Rh6Sn3B2Sb2 (space group P-62m) was studied in ML-DFT (r2SCAN), where its incompressibility equals 163 GPa. the cobalt gold fluoride CoAu2F8 (space group P21/c, monoclinic) was studied in ML-r2SCAN+U, where its incompressibility equals 30.8 GPa. intermetallic Fe5Rh2Mg (space group I4/mmm, tetragonal) was studied in ML-DFT (r2SCAN), where its incompressibility equals 164 GPa. Within ML-r2SCAN+rVV10, LaPuTe2 (space group R3m) is found to have an incompressibility of 54 GPa. LaCuTe2 (space group R-3m) was studied in ML-DFT (r2SCAN), where its incompressibility equals 39.1 GPa. Within ML-r2SCAN+D4, the scandium nickel silicide Sc2NiSi3 (space group Pmmn, orthorhombic) is found to have an incompressibility of 121 GPa. AlBa3HS4 (space group I4/mcm, tetragonal) was studied in ML-DFT (r2SCAN), where its incompressibility equals 45.4 GPa. RhGa3 (space group I4/mmm) was studied in ML-r2SCAN+rVV10, where its incompressibility equals 124 GPa. Within ML-DFT-PBEsol, GaCr4N3 (space group Cmcm) is found to have an incompressibility of 260 GPa. Within ML-r2SCAN+rVV10, Cs2H2SSe (space group Pm, monoclinic) is found to have an incompressibility of 12.7 GPa. Within ML-r2SCAN+D4, Th2TiS6 (space group P-3m1) is found to have an incompressibility of 50.3 GPa. the strontium titanium tin oxide SrTi2Sn2O (space group P4/mmm, tetragonal) was studied in ML-DFT (r2SCAN), where its incompressibility equals 78 GPa.